* SrBa$_{3}$Ge$_{2}$ (Pmc2$_{1}$): ML-r²SCAN hole polaron mass 0.335 m_e
* Y$_{2}$Fe$_{3}$CoSi$_{2}$Pd$_{10}$ (P$\bar{4}$m2): ML-r²SCAN mean field temperature 555 K
* Ni5Zn (P-62m): ML-r²SCAN cohesive energy 4.17 eV/atom
* CaMg4Al2 (P42/mnm): ML-r²SCAN width of hyperbolic range 0.000 eV
* LaRhF6 (R-3): ML-r²SCAN strongest infrared line 509 cm-1
* CdTeH$_{6}$C$_{4}$S$_{4}$O$_{5}$ (P$\bar{1}$): ML-r²SCAN estimated least direct gap 2.63 eV
* monoclinic barium titanium nitride BaTiN₂ (P2₁/c), silicon incorporated on the titanium sublattice: ML-HSE (remark: further charges may be stable) transition level below conduction band (+1/0) 2.33 eV
* Ba2Mg2SbAsO (I4mm): ML-r²SCAN+rVV10 and r²SCAN largest longitudinal e 0.30 C/m²
* Cs$_{3}$AlS$_{3}$ (C2/m): ML-r²SCAN + spin-orbit coupling valence spin splitting 0.00 meV
* ZnS0.1875Se0.3125Te0.5/GaSb on GaSb(001): ML-HSE06 + spin-orbit coupling estimated second layer's gap 0.611 eV
* Ir2Ga3 (P63/mmc): ML-r²SCAN resistivity times mean free path along best axis 10.2 ×10⁻¹⁶ Ω m²
* W(110) on C(0001) (graphite structure): ML-r²SCAN+rVV10 spacing 2.48 Å
* C10H6CdN10O6 (P-3): ML-r²SCAN + spin-orbit coupling valence spin splitting 0.00 meV
* Sr2AuAs (Fm-3m): ML-r²SCAN and r²SCAN+rVV10 ionic permittivity 13.1
* Sc$_{2}$Pd$_{5}$Ge$_{3}$ (Cmc2$_{1}$): ML-r²SCAN resistivity times mean free path 23.3 ×10⁻¹⁶ Ω m²
* Na$_{3}$PoO$_{3}$(OH) (P2$_{1}$/m): ML-r²SCAN+rVV10 shifted to the HSE06 gap onset of direct absorption at 1 per μm 4.52 eV
* Ca$_{3}$Zn$_{2}$Cr$_{5}$F$_{30}$ (P$\bar{1}$): ML-r²SCAN+U zero point energy 56.0 meV/atom
* cubic Fe(110) deposited on half-Heusler HoAuSn(100): ML-r²SCAN+rVV10 interface dipole 1.01 eV
* O$_{10}$H$_{8}$P$_{2}$N$_{2}$Pd (C2/c): ML-r²SCAN+rVV10 shifted to the HSE06 gap birefringence at 589 nm 0.098
* PdAuZn (Cm): ML-r²SCAN reflectance (450 nm) 52.2 %
* LuCu$_{4}$Be (P$\bar{6}$m2): ML-r²SCAN elastic constant (C12) 92 GPa
* ScMoIn (Imma): ML-r²SCAN interband ε2 (0.75 eV) 39.6
* La2RhAuGa (P21/m): ML-r²SCAN universal anisotropy index 2.05
* AgMg(110) on ZrO2(−111) (baddeleyite structure): ML-r²SCAN+rVV10 (remark: this method failed a lab check) contact angle 86 degrees
* In$_{0.5}$Ga$_{0.5}$As$_{0.9375}$P$_{0.0625}$/Hg$_{0.6875}$Mg$_{0.3125}$S$_{0.6875}$Se$_{0.3125}$ heterojunction, coherently strained to (001)-oriented InP: ML-HSE06 + spin-orbit coupling estimated second layer's gap 1.08 eV
* Li2CaMg2ON2 (R-3m): ML-r²SCAN+rVV10 shifted to the HSE06 gap direct absorption at 589 nm 0.0 per μm
* Y2Ru (P-3m1): ML-r²SCAN+rVV10 largest spin moment within a sphere 0.14 μB
* Hf$_{3}$Ga$_{2}$Fe$_{4}$Cu$_{2}$Si$_{2}$C (Immm): ML-r²SCAN resistivity times mean free path along worst axis 48.2 ×10⁻¹⁶ Ω m²
* Li$_{7}$AsO$_{6}$ (R3): ML-r²SCANh, of the electrons alone, at long wavelengths birefringence 0.016
* Na$_{2}$Ba$_{2}$ThS$_{5}$ (C2/m): ML-r²SCAN+rVV10 estimated least direct gap with spin-orbit coupling 2.56 eV
* La$_{2}$Ga$_{12}$CuAg (Amm2): ML-r²SCAN interband ε2 (3 eV) 16.3
* KInP$_{4}$O$_{12}$ (P2$_{1}$/c): ML-r²SCAN+U shifted to the HSE06 gap estimated onset above band gap 0.601 eV